Estimates from a network trained on simulations for known or invented materials (not first-principles results):

| Crystal | Symmetry | Case | Theory | Result |
|---|---|---|---|---|
| magnesium silicon arsenide (MgSiAs2) | I-42d | - | ML-r²SCAN+rVV10 | direction-averaged phonon thermal conductivity of the isotopically pure crystal at 300 K from the Boltzmann transport equation with r2SCAN 20.4 W/(m·K) |
| Ga3BiSe6 | P21/m | - | ML-r²SCAN+rVV10 | direction-averaged phonon thermal conductivity of the isotopically pure crystal at 300 K from the Boltzmann transport equation with r2SCAN 0.71 W/(m·K) |
| Fe4OF11 | C2 | for T = 300 K | ML-r²SCAN+U | isotopically pure lattice thermal conductivity 3.9 W/(m·K) |
| CoCaCl3O2 | P-43m | for T = 300 K | ML-DFT (r2SCAN) | isotopically pure lattice thermal conductivity 1.10 W/(m·K) |
| NbIrMg2O6 | Fm-3m | for T = 300 K | ML-DFT (r2SCAN) | isotopically pure lattice thermal conductivity 5.8 W/(m·K) |
| C6H8NO3P | P21 | - | ML-DFT (r2SCAN) | direction-averaged phonon thermal conductivity of the isotopically pure crystal at 300 K from the Boltzmann transport equation with r2SCAN 1.46 W/(m·K) |
| Tb2BaS4 | Pnma | for T = 300 K | ML-DFT (r2SCAN) | isotopically pure lattice thermal conductivity 3.11 W/(m·K) |
| Ga2BaSe2 | P2/m | - | ML-DFT (r2SCAN) | direction-averaged phonon thermal conductivity of the isotopically pure crystal at 300 K from the Boltzmann transport equation with r2SCAN 1.36 W/(m·K) |
| Al5As3S3 | P21 | - | ML-DFT (r2SCAN) | direction-averaged phonon thermal conductivity of the isotopically pure crystal at 300 K from the Boltzmann transport equation with r2SCAN 19.1 W/(m·K) |
| AgAl3Sr2F17 | P4mm | for T = 300 K | ML-DFT (r2SCAN) | isotopically pure lattice thermal conductivity 1.37 W/(m·K) |
| MoZnBa2O6 | Fm-3m | for T = 300 K | ML-DFT (r2SCAN) | isotopically pure lattice thermal conductivity 4.1 W/(m·K) |
| C4H10ONBr | P21/c | for T = 300 K | ML-DFT (r2SCAN) | isotopically pure lattice thermal conductivity 1.24 W/(m·K) |